Surrogate-model predictions

| Compound | Case | Functional | Remark | Thermodynamic charge transition level (+4/+3) from the valence band [eV] |
|---|---|---|---|---|
| α-Al2O3 | substitutional nitrogen on the oxygen sublattice paired with tungsten substituting for aluminum | surrogate HSE06 | shallow levels aren't counted | 0.24 |